Approximate values from a learned model.

Hf-Gd-Rh compound HfGd3Rh4 (No. 123)
functional: ML-r²SCAN
g(EF): 0.513 per eV per atom

Sr5In3Si (P-1)
functional: ML-r²SCAN
g(EF): 0.504 per eV per atom

Ho16Si7Ag8Au48N (No. 12)
functional: ML-r²SCAN
g(EF): 0.295 per eV per atom

Sr-Pd-Ag compound Sr2Pd2Ag (No. 15)
functional: ML-r²SCAN
g(EF): 0.318 per eV per atom

Al2VNi3Pd6 (P4/nmm)
functional: ML-r²SCAN
g(EF): 0.608 per eV per atom

Y-Rb-Rh compound YRbRh11 (No. 44)
functional: ML-r²SCAN
g(EF): 1.22 per eV per atom

Ag-Ni-Ga compound Ag5Ni6Ga (No. 71)
functional: ML-r²SCAN
g(EF): 0.629 per eV per atom

Sc-Rh-Al compound ScRhAl5 (No. 123)
functional: ML-r²SCAN
g(EF): 0.278 per eV per atom

bismuth rhodium telluride BiRh2Te3 (No. 164)
functional: ML-r2SCAN+rVV10
g(EF): 0.358 per eV per atom

La4HfGaSi3Rh3 (No. 63)
functional: ML-r²SCAN
g(EF): 0.661 per eV per atom

strontium nickel silicide Sr2NiSi3 (No. 69)
functional: ML-r²SCAN
g(EF): 0.436 per eV per atom

Mg-Rh-Ga-Ta compound Mg2Rh4GaTa (No. 123)
functional: ML-r²SCAN
g(EF): 0.228 per eV per atom

rhodium iridium aluminum silicide Rh2Ir5AlSi2 (No. 127)
functional: ML-r²SCAN
g(EF): 0.583 per eV per atom

Hf-Rh-Pd compound Hf2RhPd2 (No. 63)
functional: ML-r²SCAN
g(EF): 0.453 per eV per atom

TiSnSe4 (C2/m)
functional: ML-r2SCAN+rVV10
g(EF): 0.233 per eV per atom

Hf3Mn6Cu3Hg2Au6 (P4/mmm)
functional: ML-r²SCAN
g(EF): 0.404 per eV per atom

Ca-Er-Al compound CaEr4Al15 (No. 166)
functional: ML-r²SCAN
g(EF): 0.331 per eV per atom

Sc-Nb-Fe-Cu compound Sc2Nb3Fe2Cu2 (No. 160)
functional: ML-r²SCAN
g(EF): 0.72 per eV per atom

Sc4C2TeSe (No. 187)
functional: ML-r²SCAN
g(EF): 0.176 per eV per atom

Sb2Al7Ge (P-4m2)
functional: ML-r²SCAN
g(EF): 0.336 per eV per atom

Ta20Ga5Te24S16 (No. 123)
functional: ML-r2SCAN+rVV10
g(EF): 0.328 per eV per atom

Ta-Zn compound Ta5Zn (No. 12)
functional: ML-r²SCAN
g(EF): 0.86 per eV per atom

Sn-Pt-Al compound Sn2Pt2Al (No. 71)
functional: ML-r²SCAN
g(EF): 0.295 per eV per atom

yttrium rhodium nickel phosphide YRh2NiP (No. 129)
functional: ML-r²SCAN
g(EF): 0.533 per eV per atom